| Compound | Symmetry | Case | Theory | Remark | Result |
|---|---|---|---|---|---|
| AgMgF3 (11-20) surface | R-3c, #167 | from the bulk band edges | ML-r2SCAN+U | - | IP 7.11 eV |
| Ba3Tb2O4(O2)2 (021) surface | Cmce, #64 | from the bulk band edges | ML-HSE06 | 4f levels left out | IP 4.30 eV |
| non-crystalline Pb19As66Te15 | - | - | ML-r2SCAN with HSE06's shift | a learned potential made the glass; this method failed a lab check | estimated optical band gap E_g from the Tauc plot 0.59 eV |
| Nd3LuO6 | R-3 | Nd migration by the interstitial mechanism, charge: 3, path: the easiest | ML-HSE06 on a learned potential's paths | - | barrier height for migration 1.23 eV |